Estimates for ideal, clean interfaces

TaN(10-10) [P-62m] grown on cubic Pb(100) by ML-r2SCAN+rVV10 → work of separation 2.1 J/m^2
hexagonal WC(10-10) grown on rhombohedral Bi(01-12) by ML-r2SCAN+rVV10 → work of separation 1.6 J/m^2
cubic LuMg(110) grown on cubic YPt2(100) by ML-r2SCAN+rVV10 → work of separation 3.31 J/m^2
monoclinic Pt3Si(110) grown on cubic Fe(100) by ML-r2SCAN+rVV10 → work of separation 3.96 J/m^2
Pm-3m ScPt(111) on Pm-3m SrHg(100) by ML-r2SCAN+rVV10 → work of separation 2.22 J/m^2
cubic AcH2(110) grown on orthorhombic Ru2Si(010) by ML-r2SCAN+rVV10 → work of separation 1.88 J/m^2
Ibam V6Si5(010) on R-3c ScBO3(10-14) by ML-r2SCAN+rVV10 (remark: this method failed a lab check: work of separation) → work of separation 1.54 J/m^2
I4/mcm CoSn2(110) on P63/mmc ZrNi3(0001) by ML-r2SCAN+rVV10 → work of separation 3.31 J/m^2